| formula | functional | remark | interface separation energy [J m⁻²] |
|---|---|---|---|
| CaF2(111)/SrZnF4(112) interface | ML-r2SCAN+rVV10 | this method failed a lab check | 1.0 |
| Ca(110)/AlN(11-20) interface | ML-r2SCAN+rVV10 | this method failed a lab check | 1.5 |
| RbLaS2(0001)/ScSe(100) interface | ML-r2SCAN+rVV10 | this method failed a lab check | 0.2 |
| CaCN2(11-20)/Pr2O2Te(103) interface | ML-r2SCAN+rVV10 | this method failed a lab check | 0.9 |
| ScAl3C3(10-12)/Si(100) interface, lattice match 4 | ML-r2SCAN+rVV10 | this method failed a lab check | 2.6 |
| PdSe2(001)/RbTmO2(0001) interface | ML-r2SCAN+rVV10 | this method failed a lab check | 0.4 |
| hexagonal CdSe(10-10)/AgAlSe2(101) interface | ML-r2SCAN+rVV10 | this method failed a lab check | 0.5 |
| SnS2(0001)/BaZnO2(10-10) interface | ML-r2SCAN+rVV10 | this method failed a lab check | 0.5 |